Surrogate-model predictions

| crystal | symmetry | system | method | remark | result |
|---|---|---|---|---|---|
| InP | - | chlorine–aluminum defect pair (Cl$_\text{P}$–Al$_\text{In}$) | ML-HSE06 | shallow levels aren't counted | transition level above valence band (+1/0) 1.08 eV |
| rutile GeO$_{2}$ | P4$_{2}$/mnm | gallium–beryllium defect pair (Ga$_\text{Ge}$–Be$_\text{Ge}$) | ML-predicted HSE06 | shallow levels aren't counted | transition level below conduction band (+1/0) 3.5 eV |
| InGaZnO$_{4}$ | P2/m | fluorine–bromine defect pair (F$_\text{i}$–Br$_\text{O}$), long-range-ordered alloy | ML-predicted HSE06 | - | binding energy (positive if they attract) (Br_O(+1) + F_i(-1) → Br_O–F_i(0)) 0.83 eV |
| MgO | - | diffusion of the As$_\text{O}$-v$_\text{O}$ complex, charge state +1 | estimated HSE06 | - | migration barrier 3.44 eV |
| 3C-SiC | - | tellurium–carbon defect pair (Te$_\text{Si}$–C$_\text{Si}$) | surrogate HSE06 | - | binding energy (positive if they attract) (between neutral defects) 0.39 eV |
| monoclinic ZrO$_{2}$ | - | nitrogen–tin defect pair (N$_\text{i}$–Sn$_\text{Zr}$) | surrogate HSE06 | - | binding energy (positive if they attract) (between neutral defects) 0.21 eV |
| GaP | - | hafnium–beryllium defect pair (Hf$_\text{Ga}$–Be$_\text{Ga}$) | ML-HSE06 | - | binding energy (positive if they attract) (Fermi level at the valence band's top) 0.4 eV |
| Si$_{2}$N$_{2}$O | Cmc2$_{1}$ | sulfur–oxygen defect pair (S$_\text{N}$–O$_\text{Si}$) | estimated HSE06 | shallow levels aren't counted | transition level above valence band (+2/+1) 0.41 eV |
| Ge | - | interstitial nickel atom next to substitutional vanadium | estimated HSE06 | - | binding energy (positive if they attract) (between neutral defects) 0.34 eV |
| ZnTe | F-43m | Pt migration by the interstitial mechanism, zinc-blende, charge 0 | estimated r²SCAN | - | migration barrier 0.52 eV |
| wurtzite ZnO | P63mc | P on O's site next to interstitial Na | estimated HSE06 | - | binding energy (positive if they attract) (P_O(+3) + Na_i(+1) → P_O–Na_i(+4)) -0.7 eV |
| bixbyite In$_{2}$O$_{3}$ | - | yttrium–silicon defect pair (Y$_\text{In}$–Si$_\text{In}$) | surrogate HSE06 | - | binding energy (positive if they attract) (Fermi level at the conduction band's bottom) 0.19 eV |
| diamond (C) | - | iron–phosphorus defect pair (Fe$_\text{i}$–P$_\text{C}$) | estimated HSE06 | - | binding energy (positive if they attract) (between neutral defects) 1.75 eV |
| AlN | - | vacancy–lithium defect pair (v$_\text{Al}$–Li$_\text{Al}$) | ML-predicted HSE06 | - | binding energy (positive if they attract) (Fermi level at the valence band's top) 0.86 eV |
| GaAs | - | strontium–strontium defect pair (Sr$_\text{Ga}$–Sr$_\text{Ga}$) | surrogate HSE06 | - | binding energy (positive if they attract) (Sr_Ga(-1) + Sr_Ga(0) → Sr_Ga–Sr_Ga(-1)) 0.2 eV |
| wurtzite GaN | P63mc | Be on Ga's site next to Si on N's site | estimated HSE06 | - | binding energy (positive if they attract) (Be_Ga(0) + Si_N(+3) + h⁺ → Be_Ga–Si_N(+4)) 4.16 eV |
| Si | - | sodium–palladium defect pair (Na$_\text{i}$–Pd$_\text{Si}$) | estimated HSE06 | shallow levels aren't counted | transition level below conduction band (+1/0) 0.62 eV |
| beta-Ga2O3 | C2/m | Be on Ga's site next to Mo on Ga's site | surrogate HSE06 | - | binding energy (positive if they attract) (between neutral defects) 2.5 eV |
| HfO$_{2}$ | Pca2$_{1}$ | migration of the vanadium interstitial, polar orthorhombic, charge state +3 | estimated HSE06 | - | migration barrier 2.66 eV |
| hexagonal La$_{2}$O$_{3}$ | P$\bar{3}$m1 | oxygen–boron defect pair (O$_\text{i}$–B$_\text{La}$) | ML-estimated HSE06 | - | binding energy (positive if they attract) (B_La(0) + O_i(-2) → B_La–O_i(-2)) 0.81 eV |
| Sc$_{2}$O$_{3}$ | Ia$\bar{3}$ | migration of the hafnium interstitial, bixbyite, charge state +4 | estimated r²SCAN | - | migration barrier 2.38 eV |
| sapphire (Al$_{2}$O$_{3}$) | - | copper–molybdenum defect pair (Cu$_\text{i}$–Mo$_\text{Al}$) | surrogate HSE06 | - | binding energy (positive if they attract) (Mo_Al(-2) + Cu_i(+1) → Mo_Al–Cu_i(-1)) 2.23 eV |
| CdTe | - | oxygen–oxygen defect pair (O$_\text{i}$–O$_\text{i}$) | surrogate HSE06 | shallow levels aren't counted | transition level above valence band (+1/0) 0.04 eV |
| h-BN | P6$_{3}$/mmc | niobium–cadmium defect pair (Nb$_\text{B}$–Cd$_\text{B}$) | ML-HSE06 | shallow levels aren't counted | transition level above valence band (+1/0) 2.7 eV |
| zinc-blende BAs | - | zirconium–sodium defect pair (Zr$_\text{B}$–Na$_\text{B}$) | ML-estimated HSE06 | shallow levels aren't counted | transition level above valence band (0/-1) 0.78 eV |
| rutile SnO$_{2}$ | P4$_{2}$/mnm | calcium–arsenic defect pair (Ca$_\text{Sn}$–As$_\text{Sn}$) | ML-HSE06 | shallow levels aren't counted | transition level above valence band (+2/+1) 0.01 eV |
| cubic Y2O3 | Ia-3 | C on O's site next to Mn on Y's site | ML-HSE06 | - | binding energy (positive if they attract) (between neutral defects) 2.82 eV |
| Y$_{3}$Al$_{5}$O$_{12}$ | Ia$\bar{3}$d | migration of the rhenium interstitial, garnet, charge state +2 | ML-estimated r²SCAN | - | migration barrier 1.37 eV |
| molybdenite (MoS$_{2}$) | P6$_{3}$/mmc | nitrogen–lithium defect pair (N$_\text{i}$–Li$_\text{Mo}$) | ML-HSE06 | shallow levels aren't counted | transition level below conduction band (+1/0) 1.43 eV |
| LiTaO$_{3}$ | R3c | diffusion of the I$_\text{O}$-v$_\text{O}$ complex, rhombohedral, charge state +1 | surrogate r²SCAN | - | migration barrier 3.39 eV |
| TiO$_{2}$ | I4$_{1}$/amd | migration of the aluminum interstitial, anatase, charge state +1 | estimated HSE06 | - | migration barrier 1.37 eV |
| alpha-quartz SiO$_{2}$ | - | vacancy–boron defect pair (v$_\text{Si}$–B$_\text{Si}$) | ML-predicted HSE06 | shallow levels aren't counted | transition level above valence band (0/-1) 2.63 eV |